Estimates for ideal, clean interfaces

Within ML-estimated r2SCAN+rVV10, Fm-3m Ir(111) on Fm-3m LaH2(111) is found to have a W_sep of 3.63 J/m².
Within ML-estimated r2SCAN+rVV10, CoSi2(110) [Fm-3m] with a Nb5Ge3(110) [I4/mcm] overlayer is found to have a W_sep of 4.04 J/m².
Sr2Nb5O9(001) [P4/mmm] with a NbAu2(10-10) [P6/mmm] overlayer was studied in ML-estimated r2SCAN+rVV10, where its W_sep equals 2.47 J/m².
SrSnO3(001) covered by Cu(001) was studied in ML-estimated r2SCAN+rVV10 (remark: this method failed a lab check: a work of adhesion's change between two substrates), where its W_sep equals 1.6 J/m².
Within ML-estimated r2SCAN+rVV10, P213 CoSi(100) on Fm-3m Cs2GeF6(111) (remark: this method failed a lab check: work of separation) is found to have a W_sep of 0.27 J/m².
Within ML-estimated r2SCAN+rVV10, Ga2O3(01-12) [R-3c] with a Re(0001) [P6_3/mmc] overlayer (remark: this method failed a lab check: work of separation) is found to have a W_sep of 2.47 J/m².
Pm-3m ErMg(110) on I41/amd TiO2(112) was studied in ML-estimated r2SCAN+rVV10 (remark: this method failed a lab check: work of separation), where its W_sep equals 2.67 J/m².
MgS(100) [Fm-3m] with a RuB2(110) [Pmmn] overlayer was studied in ML-estimated r2SCAN+rVV10 (remark: this method failed a lab check: work of separation), where its W_sep equals 0.85 J/m².
Within ML-estimated r2SCAN+rVV10, LaB6(111) covered by CuPd(110) (remark: this method has passed no lab check, and failed one on pairs that react) is found to have a W_sep of 2.36 J/m².
Within ML-estimated r2SCAN+rVV10, NiSi2(111) [Fm-3m] with a RhSi(111) [P2_13] overlayer is found to have a W_sep of 3.62 J/m².
Within ML-estimated r2SCAN+rVV10, LaYO3(100) [Pnma] with a Pd3Sn(100) [Pm-3m] overlayer (remark: this method failed a lab check: work of separation) is found to have a W_sep of 1.52 J/m².
P63/mmc Cd(0001) on R-3c Al2O3(0001) was studied in ML-estimated r2SCAN+rVV10 (remark: this method failed a lab check: work of separation), where its W_sep equals 0.76 J/m².
Pd20Te7(11-20) [R-3] with a ScPd3(100) [Pm-3m] overlayer was studied in ML-estimated r2SCAN+rVV10, where its W_sep equals 3.14 J/m².
Within ML-estimated r2SCAN+rVV10, I41/amd YSi2(001) on Fd-3m HfW2(110) is found to have a W_sep of 4.32 J/m².
Within ML-estimated r2SCAN+rVV10, RuAl(110) on Al-ended AlB2(0001) (aluminium diboride structure) (remark: this method has passed no lab check, and failed one on pairs that react) is found to have a W_sep of 4.27 J/m².
Within ML-estimated r2SCAN+rVV10, In(110) [I4/mmm] with a CrO2(101) [P4_2/mnm] overlayer is found to have a W_sep of 1.58 J/m².
Pd-terminated PdCoO2(0001) covered by Pd(111) was studied in ML-estimated r2SCAN+rVV10 (remark: this method has passed no lab check, and failed one on pairs that react), where its W_sep equals 4.03 J/m².
Within ML-estimated r2SCAN+rVV10, F-43m BP(110) on Fm-3m PbSe(100) is found to have a W_sep of 0.52 J/m².
W5Si3(101) covered by Hf(0001) was studied in ML-estimated r2SCAN+rVV10 (remark: this method has passed no lab check, and failed one on pairs that react), where its W_sep equals 4.52 J/m².
Cs2O(10-14) [R-3m] with a LaMg(100) [Pm-3m] overlayer was studied in ML-estimated r2SCAN+rVV10 (remark: this method failed a lab check: work of separation), where its W_sep equals 1.39 J/m².
LaOF(001) [P4/nmm] with a LaAsTe(001) [Pnma] overlayer was studied in ML-estimated r2SCAN+rVV10, where its W_sep equals 0.93 J/m².
Within ML-estimated r2SCAN+rVV10, Hf(0001) [P6_3/mmc] with a NbPd3(101) [I4/mmm] overlayer is found to have a W_sep of 4.38 J/m².
Within ML-estimated r2SCAN+rVV10, YB2(10−11) covered by Pt(111) (remark: this method has passed no lab check, and failed one on pairs that react) is found to have a W_sep of 4.08 J/m².
LiNbO2(0001) [P6_3/mmc] with a B6P(01-12) [R-3m] overlayer was studied in ML-estimated r2SCAN+rVV10, where its W_sep equals 0.88 J/m².